Surrogate-model predictions

Cmce BaB2Se6(001) on F-43m ZnSe(110) / ML-r²SCAN+rVV10 / interfacial work of separation: 0.24 J/m2
PrMg(110)/Cu6Sn5(110) interface / ML-r²SCAN+rVV10 / interfacial work of separation: 2.22 J/m2